crystal & symmetry & method & real part of the dielectric constant at a wavelength of 633 nm \\
\hline
rhombohedral Au2 P1 Si1 & R3̄m & ML-r2SCAN & -15 \\
TbGaSn & Pnma & ML-r2SCAN & 1 \\
rhombohedral Ce10 Na8 O5 Sc12 & R3m & ML-r2SCAN & -5 \\
hexagonal O3 Rh7 & P6̄ & ML-r2SCAN & -11 \\
hexagonal Hf1 Si3 Y1 & P6₃/mmc & ML-r2SCAN & 6 \\
monoclinic Bi1 Pd8 Sn2 & C2/m & ML-r2SCAN & -6 \\
MgZn6Ga6 & P6/mmm & ML-r2SCAN & -43 \\
monoclinic Au4 Ir2 Nb5 & C2/m & ML-r2SCAN & -4 \\
hexagonal C3 Fe4 Ge1 & P6₃/mmc & ML-r2SCAN & 4 \\
orthorhombic Nb2 Te5 Zr1 & Cmcm & ML-r²SCAN+rVV10 & 8 \\
V6In3Sn3W2F3 & F-43m & ML-r2SCAN & 10 \\
cubic Ba1 Bi1 La1 Ni1 O6 & F4̄3m & ML-r2SCAN & 5 \\
tetragonal Sn3 Te1 & P4/mmm & ML-r2SCAN & -25 \\
ErMg2Hg3 & P-3m1 & ML-r2SCAN & -14 \\
Zr4Cu5Cr & P4/mmm & ML-r2SCAN & -3 \\
tetragonal Co4 Sc4 Te1 & I4/mmm & ML-r2SCAN & 6 \\
triclinic Ga4 La1 Mg5 Y3 & P1̄ & ML-r2SCAN & -3 \\
orthorhombic Co8 Ge9 Ni4 Y3 & Pmmm & ML-r2SCAN & 1 \\
Hf2Co7 & C2/m & ML-r2SCAN & -4 \\
trigonal Al2 Cd1 Ge2 & P3̄m1 & ML-r2SCAN & 26 \\
orthorhombic Al6 Mg1 Pd5 & Immm & ML-r2SCAN & -3 \\
Y2Hf2Pt5 & P-3m1 & ML-r2SCAN & 0 \\
trigonal C1 Hf1 In1 Nb1 & P3̄m1 & ML-r2SCAN & 6 \\
tetragonal Ca1 Cu3 Ga4 & P4/mmm & ML-r2SCAN & -15 \\
monoclinic Al3 Ga2 In2 Mg3 Ru1 & C2/m & ML-r2SCAN & -2 \\
hexagonal Hf3 Ir2 Y3 & P6̄2m & ML-r2SCAN & -1 \\
orthorhombic Mn1 Nb1 Ni1 Rh1 & Pmmm & ML-r2SCAN & 11 \\
trigonal Rh3 Si3 Sn2 Sr6 & P3m1 & ML-r²SCAN+rVV10 & 1 \\
Sc3Ga3GeAs2 & P-62m & ML-r2SCAN & 6 \\
NiS2N2 & P-62m & ML-r²SCAN+rVV10 & 2 \\
monoclinic Ga3 S2 Se2 & C2/m & ML-r²SCAN+rVV10 & 5 \\
tetragonal Mn1 Pt5 Sc4 & P4/mmm & ML-r2SCAN & -7 \\